Ac$_{2}$Te$_{2}$S (space group P2), Cl substitutional on S, in the growth that favours it most by ML-r2SCAN with HSE06 band edges (remark: further charges may be stable) → formation energy with Fermi level in mid gap -0.59 eV
ZnBa$_{2}$F$_{6}$ (space group I4/mmm), interstitial Al, in the growth that favours it most by ML-r2SCAN with HSE06 band edges (remark: further charges may be stable) → formation energy with Fermi level in mid gap 2.48 eV
Ti$_{23}$Zn$_{12}$GeO$_{60}$ (space group Cm), O-site vacancy, in the growth that favours it most by ML-r2SCAN with HSE06 band edges (remark: further charges may be stable) → formation energy with Fermi level in mid gap -0.10 eV
CdCaBaP$_{2}$ (space group Cmc2$_{1}$), Ba-on-Ca antisite defect, in the growth that favours it most by ML-r2SCAN+rVV10 with HSE06 band edges (remark: further charges may be stable) → formation energy with Fermi level in mid gap 0.56 eV
Ti$_{2}$BaO$_{5}$ (space group Pnma), Ta substitutional on Ti, in the growth that favours it most by ML-r2SCAN with HSE06 band edges (remark: further charges may be stable) → formation energy with Fermi level in mid gap -1.17 eV
TlZnSe$_{2}$Cl (space group P$\bar{4}$), Li substitutional on Zn by an ML model of the study of a defect (r2SCAN, against HSE06's band edges, with one trapped carrier's self-interaction removed) (remark: further charges may be stable) → defect's formation energy in mid-gap, under the growth that favours it 0.58 eV
Be$_{7}$HgTe$_{8}$ (space group F$\bar{4}$3m), N substitutional on Te by an ML model of the study of a defect (r2SCAN, against HSE06's band edges) (remark: further charges may be stable) → defect's formation energy in mid-gap, under the growth that favours it 2.13 eV
MgTiO3 (space group R-3), Nb on Ti's site, in the growth that favours it most by ML-r2SCAN with HSE06 band edges (remark: further charges may be stable) → formation energy with Fermi level in mid gap -0.65 eV
LaOF (space group R$\bar{3}$m), interstitial F, in the growth that favours it most by ML-r2SCAN with HSE06 band edges (remark: further charges may be stable) → formation energy with Fermi level in mid gap -0.15 eV
La5As2O10Cl (space group C2/m), O vacancy, in the growth that favours it most by ML-r2SCAN with HSE06 band edges (remark: further charges may be stable) → formation energy with Fermi level in mid gap 1.36 eV
ordered Ga$_{0.75}$Al$_{0.25}$As (space group P$\bar{4}$3m), Ag substitutional on Al, in the growth that favours it most by ML-r2SCAN+rVV10 with HSE06 band edges (remark: further charges may be stable) → formation energy with Fermi level in mid gap 1.33 eV
Sn$_{2}$ZrSe$_{6}$ (space group C2/c), interstitial Zr, in the growth that favours it most by ML-r2SCAN with HSE06 band edges (remark: further charges may be stable) → formation energy with Fermi level in mid gap 0.97 eV
Rb2AgNbS4 (space group Fddd), Sn on Nb's site by an ML model of the study of a defect (r2SCAN+rVV10, against HSE06's band edges, with one trapped carrier's self-interaction removed) (remark: further charges may be stable) → defect's formation energy in mid-gap, under the growth that favours it 0.57 eV
ZrMg$_{2}$S$_{4}$ (space group Cmcm), S-site vacancy, in the growth that favours it most by ML-r2SCAN+rVV10 with HSE06 band edges (remark: further charges may be stable) → formation energy with Fermi level in mid gap -0.23 eV
double perovskite NbDySr$_{2}$O$_{6}$, Hf substitutional on Dy, in the growth that favours it most by ML-r2SCAN with HSE06 band edges (remark: further charges may be stable) → formation energy with Fermi level in mid gap -1.80 eV
Bi$_{6}$HfO$_{16}$P$_{2}$ (space group C2), Cl substitutional on O, in the growth that favours it most by ML-r2SCAN with HSE06 band edges (remark: further charges may be stable) → formation energy with Fermi level in mid gap 1.16 eV
Zn3TeSe2O4 (space group P21/c), Te vacancy, in the growth that favours it most by ML-r2SCAN with HSE06 band edges (remark: further charges may be stable) → formation energy with Fermi level in mid gap 3.12 eV
SrB$_{2}$O$_{4}$ (space group Pbcn), N substitutional on O, in the growth that favours it most by ML-r2SCAN with HSE06 band edges (remark: further charges may be stable) → formation energy with Fermi level in mid gap 2.03 eV
AlInO$_{3}$ (space group P6$_{3}$/mmc), interstitial La by an ML model of the study of a defect (r2SCAN, against HSE06's band edges) (remark: further charges may be stable) → defect's formation energy in mid-gap, under the growth that favours it 5.95 eV
Be2C (space group Fm-3m), interstitial Au, in the growth that favours it most by ML-r2SCAN with HSE06 band edges (remark: further charges may be stable) → formation energy with Fermi level in mid gap 8.62 eV
AlGaMgTeSe$_{3}$ (space group P1), Se-on-Al antisite defect, in the growth that favours it most by ML-r2SCAN+rVV10 with HSE06 band edges (remark: further charges may be stable) → formation energy with Fermi level in mid gap 2.24 eV
Ga$_{2}$CuAsS$_{2}$ (space group I$\bar{4}$m2), Mg substitutional on Cu, in the growth that favours it most by ML-r2SCAN with HSE06 band edges (remark: further charges may be stable) → formation energy with Fermi level in mid gap 0.24 eV
Pb$_{3}$Sr$_{4}$O$_{10}$ (space group I4/mmm), N substitutional on O, in the growth that favours it most by ML-r2SCAN with HSE06 band edges (remark: further charges may be stable) → formation energy with Fermi level in mid gap 3.88 eV
BaGa2Ge2O8 (space group R3m), Ga vacancy, in the growth that favours it most by ML-r2SCAN with HSE06 band edges (remark: further charges may be stable) → formation energy with Fermi level in mid gap 5.21 eV